amorphous (P2O5)0.55(Nb2O5)0.45
functional: ML-r²SCAN+rVV10
remark: a learned potential made the glass
E_form: -2.53 eV atom⁻¹

amorphous Si86Co10Mg4 oxide
functional: ML-r²SCAN+rVV10
remark: a learned potential made the glass
E_form: -2.90 eV atom⁻¹

amorphous Ta17C22O12H49 (at.%, ρ = 2.254 g/cm³)
functional: ML-r²SCAN+rVV10
remark: a learned potential made the glass
E_form: -0.58 eV atom⁻¹

amorphous Bi50Co41Te9 oxide
functional: ML-r²SCAN+rVV10
remark: a learned potential made the glass
E_form: -1.39 eV atom⁻¹

amorphous Mg0.54B0.22Y0.19Zr0.05O0.913N0.228
functional: ML-r²SCAN+rVV10
remark: a learned potential made the glass
E_form: -2.69 eV atom⁻¹

amorphous Zr38Mg18Ta16C28 (at.%)
functional: ML-DFT (r2SCAN)
remark: a learned potential made the glass
E_form: -0.25 eV atom⁻¹

amorphous (CaO)0.758(La2O3)0.242
functional: ML-r²SCAN+rVV10
remark: a learned potential made the glass
E_form: -3.23 eV atom⁻¹

amorphous Ni45Fe17B25P13 (at.%)
functional: ML-DFT (r2SCAN)
remark: a learned potential made the glass
E_form: -0.18 eV atom⁻¹

amorphous B66Na34 oxide
functional: ML-r²SCAN+rVV10
remark: a learned potential made the glass
E_form: -2.47 eV atom⁻¹

amorphous (SnO2)0.81(ZnO)0.19
functional: ML-r²SCAN+rVV10
remark: a learned potential made the glass
E_form: -1.71 eV atom⁻¹

amorphous (Ta2O5)0.449(HfO2)0.304(ZnO)0.246
functional: ML-r²SCAN+rVV10
remark: a learned potential made the glass
E_form: -3.02 eV atom⁻¹

amorphous (SiO2)0.734(Al2O3)0.209(P2O5)0.057
functional: ML-r²SCAN+rVV10
remark: a learned potential made the glass
E_form: -2.96 eV atom⁻¹